Estimated by a model fitted to DFT

compound & symmetry & case & method & remark & result \\
\hline
monoclinic HfO2 & P21/c & Nb on Hf's site next to Ta on Hf's site & ML-hybrid DFT (HSE06) & - & binding energy for (Nb$_\text{Hf}$–Ta$_\text{Hf}$)$^{+1}$ from Nb$_\text{Hf}^{0}$ + Ta$_\text{Hf}^{+1}$ (isolated defects minus complex) 0.06 eV \\
fcc platinum & - & diffusion of platinum-site beryllium via platinum vacancies & estimated DFT (r2SCAN) & - & migration barrier 0.77 eV \\
alpha-Al2O3 & R-3c & Be on Al's site next to La on Al's site & ML-predicted hybrid DFT (HSE06) & shallow levels aren't counted & (+2/+1) double donor level above the valence band 0.51 eV \\
alpha-quartz silicon(IV) oxide & P3$_{2}$21 & nitrogen-gallium pair (N$_\text{O}$–Ga$_\text{O}$) & estimated hybrid DFT (HSE06) & shallow levels aren't counted & (−1/−2) double acceptor level above the valence band 5.87 eV \\
diamond-cubic germanium & Fd$\bar{3}$m & chlorine-carbon pair (Cl$_\text{i}$–C$_\text{Ge}$) & ML-predicted hybrid DFT (HSE06) & - & binding energy for (C$_\text{Ge}$–Cl$_\text{i}$)$^{0}$ from C$_\text{Ge}^{0}$ + Cl$_\text{i}^{0}$ (isolated defects minus complex) 0.55 eV \\
cubic yttrium sesquioxide & - & fluorine-sodium pair (F$_\text{i}$–Na$_\text{Y}$) & surrogate hybrid DFT (HSE06) & shallow levels aren't counted & (−1/−2) double acceptor level above the valence band 1.79 eV \\
rutile tin(IV) oxide & - & antimony diffusing interstitially, q = -1 & surrogate DFT (r2SCAN) & - & migration barrier 0.7 eV \\
anatase (titanium(IV) oxide) & - & cobalt-oxygen pair (Co$_\text{i}$–O$_\text{Ti}$) & ML-predicted hybrid DFT (HSE06) & - & binding energy for neutral pair from neutral constituents (isolated defects minus complex) 1.83 eV \\
hcp titanium & - & diffusion of titanium-site phosphorus via titanium vacancies & surrogate DFT (r2SCAN) & - & migration barrier 1.14 eV \\
diamond cubic Si & Fd-3m & interstitial C next to interstitial vanadium (V, which isn't a vacancy) & estimated hybrid DFT (HSE06) & - & binding energy for (C$_\text{i}$–vanadium$_\text{i}$)$^{0}$ from C$_\text{i}^{0}$ + vanadium$_\text{i}^{0}$ (isolated defects minus complex) 2.29 eV \\
monoclinic ordered Hf$_{0.5}$Zr$_{0.5}$O$_{2}$ & Pc & strontium-iron pair (Sr$_\text{Hf}$–Fe$_\text{Zr}$), atomically ordered alloy & ML-predicted hybrid DFT (HSE06) & - & binding energy for Fermi level in the middle of the gap (isolated defects minus complex) -0.06 eV \\
BN & P63/mmc & I migration by the interstitial mechanism, hexagonal, charge -1 & estimated DFT (r2SCAN) & - & migration barrier 0.27 eV \\